glassy Te0.31Bi0.28Zr0.28Y0.13O1.795
functional: ML-r2SCAN
remark: a learned potential made the glass
static dielectric constant: 20.3

glassy silicon boron oxynitride (B/(Si+B) = 0.24, N/(N+O) = 0.36)
functional: ML-r2SCAN
remark: a learned potential made the glass
static dielectric constant: 4.95

glassy Si-C-H-N (30 at.% C, 12 at.% H and 10 at.% N, balance Si, mass density 2.528 g cm⁻³)
functional: ML-r2SCAN
remark: a learned potential made the glass
static dielectric constant: 10.9

glassy La0.73Ta0.22Ti0.05O1.745
functional: ML-r2SCAN
remark: a learned potential made the glass
static dielectric constant: 24.3

glassy Ga0.66P0.27Al0.07O1.77
functional: ML-r2SCAN
remark: a learned potential made the glass
static dielectric constant: 8.1

glassy Al0.64Nb0.18Zn0.18O1.59
functional: ML-r2SCAN
remark: a learned potential made the glass
static dielectric constant: 12.0

glassy Sb–C–N (50 at.% Sb, 25 at.% C and 25 at.% N, mass density 2.847 g cm⁻³)
functional: ML-r2SCAN
remark: a learned potential made the glass
static dielectric constant: 20.6

glassy Y0.62Si0.31Al0.07O1.655
functional: ML-r2SCAN
remark: a learned potential made the glass
static dielectric constant: 13.1

amorphous Zr57Bi38Ba5 oxide
functional: ML-r2SCAN
remark: a learned potential made the glass
static dielectric constant: 24.2

glassy zirconium silicon boron oxynitride (Si/(Zr+Si+B) = 0.25, B/(Zr+Si+B) = 0.08, N/(N+O) = 0.31)
functional: ML-r2SCAN
remark: a learned potential made the glass
static dielectric constant: 19.3

glassy Ge0.29Sb0.38Te0.33
functional: ML-r2SCAN
remark: a learned potential made the glass
static dielectric constant: 38.6

glassy Ge0.06Si0.48Te0.46
functional: ML-r2SCAN
remark: a learned potential made the glass
static dielectric constant: 13.1